Provenance: each value below was estimated by a machine-learned model emulating the named method, and none was calculated or measured. Some random noise has been added.

With the surrogate r²SCAN functional, the work of separation (relaxed, with the impurity staying on whichever surface gives the lower energy) for the Ni(111)/TaN-terminated TaN(11-21) (ε-TaN type) stack with H at a dose of 1.9e14 cm^-2 between the layers (remark: not checked against measurements) works out to 2.9 J/m2.
We report the surrogate r²SCAN segregation energy (energy change on moving the dopant from inside the semiconductor to its most stable interface site) for a substitutional Zn atom located at the Ge(111)/Pd2Si (Fe2P type) boundary (remark: an idealized interface) as -0.9 eV.
For the pairing energy for neutral pair from neutral constituents (energy released on pairing) of the (V_{Be} + Cr_{i}) complex in wurtzite beryllia (P63mc), surrogate HSE yields 12.4 eV.
Note that the surrogate HSE pair binding energy (neutral defects, positive if bound) for Ba on Ge's site next to interstitial H in zinc-blende SiGe (F-43m, an ordered alloy) is 2.42 eV.
The value we adopt for the surrogate HSE binding energy (positive if they attract) (between neutral defects) of an Y atom occupying a B lattice site paired with a F atom occupying an As lattice site (Y_B–F_As) in cubic BAs is 3.6 eV.
Question: For interstitial Ru neighboring interstitial Ti (Ru_{i}–Ti_{i}) in diamond-cubic germanium, what is the binding energy (positive if they attract) (between neutral defects) in surrogate HSE? Answer: about 1.7 eV.
The surrogate r²SCAN value of the segregation energy (negative when the best interface site is more stable than a site inside the semiconductor) for the Ge-on-Si substitution at the interface of Y5Sn3 on Si(001) (remark: an idealized interface) is about -0.2 eV.
Modelling the P-on-Si substitution at the plane of contact between RhSn and Si(111) (remark: an idealized interface) with surrogate r²SCAN, one finds that the segregation energy per atom (most stable interface position minus a position inside the semiconductor) is about -0.8 eV.
